{"compound": "Li2MgZnGeSe5", "space_group": "P21", "method": "ML-r²SCAN", "gap slope with pressure [meV/GPa]": 38}
{"compound": "tetragonal NbPt3", "space_group": "I4/mmm", "method": "ML-r²SCAN", "transverse sound speed [km/s]": 2.50}
{"compound": "orthorhombic W3Al4", "space_group": "Immm", "method": "ML-r²SCAN", "unscreened plasma energy of free electrons [eV]": 4.46}
{"compound": "orthorhombic Ca2Tm2O5", "space_group": "Ima2", "method": "ML-r²SCAN", "vibrational free energy (200 K) [meV/atom]": 41.4}
{"compound": "Pt4Cu5Al", "space_group": "P-1", "method": "ML-r²SCAN", "interband ε2 (1.25 eV)": 25.6}
{"compound": "trigonal Cu3Ta7O19", "space_group": "P-31m", "method": "ML-r²SCAN+U", "magnetic moment [μB per atom]": 0.000}
{"compound": "ZnFe3Ge3", "space_group": "P63/m", "method": "ML-r²SCAN", "interband ε2 (1.5 eV)": 27.0}
{"compound": "tetragonal Co3Se8", "space_group": "I4/mmm", "method": "ML-r²SCAN", "remark": "probably metallic, and in good metals electrons carry most of the heat", "minimum lattice thermal conductivity [W/(m K)]": 0.806}
{"compound": "Y4V9Ga8Fe3", "space_group": "P1", "method": "ML-r²SCAN", "unscreened plasma energy of free electrons [eV]": 1.76}
{"compound": "triclinic LiPd2O8(O2)", "space_group": "P-1", "method": "ML-r²SCAN+rVV10", "Poisson ratio": 0.283}
{"compound": "monoclinic SrNb4Zn2Rh6Au16", "space_group": "C2", "method": "ML-r²SCAN", "rms Fermi velocity [×10⁵ m/s]": 3.05}
{"compound": "rhombohedral Ba4Ca4Bi4H2O", "space_group": "R-3m", "method": "ML-r²SCAN+rVV10", "electron mass (in the ab plane) [m_e]": 0.32}
{"compound": "rhombohedral Ca2ScTaO6", "space_group": "R-3", "method": "ML-r²SCAN with spin–orbit coupling", "valence spin splitting [meV]": 0.00}
{"compound": "monoclinic TlAlF4", "space_group": "P2_1/m", "method": "ML-r²SCAN shifted to the HSE06 gap", "onset of direct absorption at 10 per μm [eV]": 5.85}
{"compound": "orthorhombic Mg2NiIn2", "space_group": "Ibam", "method": "ML-r²SCAN", "cohesive energy with spin-orbit coupling [eV/atom]": 2.60}
{"compound": "monoclinic CuH10B10P2O2Pu", "space_group": "C2", "method": "ML-r²SCAN+rVV10 and r²SCAN", "strongest infrared line's intensity [km/mol]": 1123}